compound & symmetry & theory & remark & result \\
\hline
ZrCoSi(1 1 0) slab & Imm2 & ML-r²SCAN & - & work function 3.60 eV \\
Ge(111) with a Ba2CaWO6(101) overlayer & - & ML-r2SCAN+rVV10 with HSE06 band edges & - & valence offset (film less substrate) -2.68 eV \\
IrPd5Zn6 & Cmcm & ML-PBEsol & - & shear modulus 62 GPa \\
amorphous Te10Se90 & - & ML-r2SCAN with HSE06's shift & a learned potential made the glass; this method failed a lab check & estimated Tauc gap 1.26 eV \\